Within ML-DFT (r2SCAN), an amorphous SiO₂/HfO₂ gate stack with 50% Bi–50% Ta oxide dipole layer (remark: a learned potential made the glass; this method failed a lab check; the HfO2 is largely crystalline) is found to have a ΔV_T of -0.465 V.

Within ML-DFT (r2SCAN), an amorphous SiO₂/HfO₂ gate stack with 75% C–25% B oxide dipole layer (remark: a learned potential made the glass; this method failed a lab check; the HfO2 is largely crystalline) is found to have a ΔV_T of -0.520 V.

amorphous SiO2/HfO2 with an oxide layer of 75% Ac and 25% Zr was studied in ML-DFT (r2SCAN) (remark: a learned potential made the glass; this method failed a lab check; the HfO2 is largely crystalline), where its ΔV_T equals -0.507 V.

Within ML-DFT (r2SCAN), an amorphous SiO₂/HfO₂ gate stack with 50% Cs–50% Bi oxide dipole layer (remark: a learned potential made the glass; this method failed a lab check; the HfO2 is largely crystalline) is found to have a ΔV_T of -1.592 V.